These calculated values have been blurred a little, so none is exact

Formula; Case; Theory; Result
wurtzite GaN; complex of the Be_i defect and Fe occupying one Ga site at nearest-neighbour separation; approximate HSE06; pair binding energy for a Fermi level at mid-gap 0.78 eV
α-Al2O3; complex of substitutional Hf on the Al sublattice and a vacancy on the O site; approximate HSE06; stabilization energy of the pair in Hf_Al(-1) + v_O(0) → Hf_Al–v_O(-1) 2.72 eV